Estimates for ideal, clean interfaces

When Pt3Sn(111) in contact with TaSi2(0001) (C40 type) is calculated with ML-predicted r2SCAN+rVV10 (remark: this method has passed no lab check, and failed one on pairs that react), the interfacial cleavage energy is 3.9 J/m^2.
When Pnma Ru4Si3(010) on Cmcm CrB(021) is calculated with ML-predicted r2SCAN+rVV10, the work of separation (WoS) is 5 J/m^2.